Surrogate-model predictions for materials that may not exist

Crystal & Symmetry & Theory & Estimated E$_{gap}$ [eV] \\
\hline
Ba$_2$MoN$_3$ & P$\bar{3}$m1 & ML-DFT-r2SCAN & 0.00 \\
Y$_{16}$CoSi$_7$ & I422 & ML-DFT-r2SCAN & 0.00 \\